Machine-learning estimates for materials that may not exist.

When neutral V(Be) in Be₂Ga₄SnGeAs₈ (No. 2) (under beryllium-rich conditions) is calculated with ML-DFT (r2SCAN), the formation enthalpy is 2.48 eV.

We ran ML-r²SCAN+rVV10 on rutile-type TiO₂ (100) covered by Pb (111) (remark: this method failed a lab check) and found that its separation work is 0.42 J/m^2.

We ran an ML model of a dielectric-dependent hybrid + SOC on a K₀.₅Ag₀.₅NbO₃/KNbO₃ heterostructure (substrate: PrAlO₃(001)) (remark: this method failed a lab check) and found that its electron barrier from K₀.₅Ag₀.₅NbO₃ into KNbO₃ is -0.10 eV.

We ran ML-DFT (r2SCAN) on Zr₆Nb₂O (No. 12) and found that its intraband plasma frequency is 3.21 eV.

When NiB (010)/PbS (100) is calculated with ML-r²SCAN+rVV10 with HSE06 band edges (remark: this method failed a lab check), the n-SBH is 0.02 eV.

When Na₅AgP₆O₁₈(212) surface (No. 10) is calculated with ML-r²SCAN+rVV10, the surface energy γ is 0.50 J/m^2.

When amorphous As28Ge18Sb54 is calculated with ML-hybrid DFT (HSE06) (remark: a learned potential made the glass), the estimated E_g excluding tail states is 1.30 eV.

When Li(Cd) in CdInPSe (No. 160) is calculated with ML-DD-RSH-CAM (remark: further charges may be stable), the acceptor ionization energy (0/1−) is 0.13 eV.

We ran ML-DFT (r2SCAN) on CaRu₄O₄ (No. 10) and found that its compression modulus is 188 GPa.

We ran ML-DFT (r2SCAN) on GdBiO₃ (No. 8) and found that its conduction-band effective mass is 0.80 m_e.

When Ti₈Nb₂Co₅Mo₂Pt₃ (No. 119) is calculated with ML-DFT (r2SCAN), the enthalpy of formation is -0.48 eV/atom.

When non-crystalline cobalt-silicon (55 at.% Co and 45 at.% Si) is calculated with ML-DFT (r2SCAN) (remark: a learned potential made the glass; the modulus is about 15% above a fully relaxed glass's), the Young modulus is 196 GPa.